Estimates, from a fitted model

# ML-estimated Debye temperature [kelvin]; ML-estimated Young modulus [GPa]; ML-estimated volume per atom [Å³ per atom]
FeP2S4: 279 49 19.9
Nb3H9WS3O24: 331 49 11.6
CuMoB: 529 330 10.9
B0.4W0.6: 478 480 11.4
BaTe0.4Cu2S1.6SnSe2: 229 55 25
V2Sr2Sb2OF2: 258 90 18.9
CaGe2Ir2: 291 160 17.8
Ni3InC: 324 180 11.4